Surrogate-model predictions for possibly hypothetical materials (not calculations)

We ran ML-r2SCAN+rVV10 on Nb-ended NbB2(0001) (aluminium diboride type) with a Ni(001) overlayer (remark: this method failed a lab check) and found that its contact angle θ is 20 deg.